crystal & space group & case & theory & remark & result \\
\hline
amorphous Ta0.9Sr0.1O2.35 on Si & - & - & ML-r2SCAN with hybrid band edges & a learned potential made the glass; this method failed a lab check & conduction band offset (Ta$_{0.9}$Sr$_{0.1}$O$_{2.35}$ minus Si) 0.72 eV \\
Ag$_{2}$Y$_{5}$ & No. 15 & (201) slab & ML-r²SCAN & - & WF 3.19 eV \\
Rh31Ga & Pnn2 & - & ML-r²SCAN & - & ΔE$_{f}$ -0.03 eV/atom \\
CuMnO$_{12}$Si$_{4}$Sr$_{2}$ & No. 5 & - & ML-r2SCAN+U and HSE06 & - & electronic dielectric constant 2.99 \\